Surrogate-model predictions

| Formula | Symmetry | Case | Method | Remark | Result |
|---|---|---|---|---|---|
| α-Al2O3 | - | substitutional La on the Al sublattice beside Fe on the Al site | ML-predicted HSE06 | shallow levels aren't counted | (+3/+2) level measured from the valence band maximum 0.05 eV |
| hexagonal GaN | - | P-on-N substitution immediately neighbouring the Cu_i defect | ML-HSE06 | shallow levels aren't counted | +1/-1 thermodynamic level (from VBM) 3.06 eV |
| monoclinic HfO2 | - | nearest-neighbor pair of a H_i interstitial and a Zr atom occupying a Hf site | ML-estimated HSE06 | shallow levels aren't counted | +1/-1 level relative to the VBM 4 eV |
| β-Si3N4 | P63/m | Sn at a Si site next to a Si atom at an interstitial site | ML-HSE06 | shallow levels aren't counted | energy of the +2/0 transition above the valence band top 2.23 eV |